Estimates, from a fitted model

For each compound: ML-estimated total thermal conductivity [W/(m K)]; ML-estimated shear modulus G [GPa]; ML-estimated Debye temperature Θ_D [kelvin]
Al5Dy3O12 9 110 640
Si0.12P0.88 7.8 28 383
Li2ZrWO6 3.4 70 496
GaTm2As3 3.8 42 272
PtMn2O6 16 110 532
Ba0.36Sr0.64F2 3.3 30 331
Fe3Ge2F6 2.5 25 317
SmCsSe2 1.5 22 199
Si2Ag 11 37 350
Bi2Cs3IBr10 0.21 6.5 112
NdSi2Pt 20 65 350
Zr2Y2O7 2.2 90 582
DyGa3S6 1.2 26 288
Zr0.9Hf0.1GeO4 6.4 100 599
HfBr4 0.9 6.7 118
Mn2As2S7 2.7 18 247
Ge2Cu 39 39 321
Sn4Cu8Li6Se15 2.1 19 237
RhBr3 2.0 13 164
KZn2Sb2 5.3 12 187
CdMgGeO4 3.6 50 435
FeGdSe3 1.3 28 226
PbRb4Cl6 0.47 7.1 147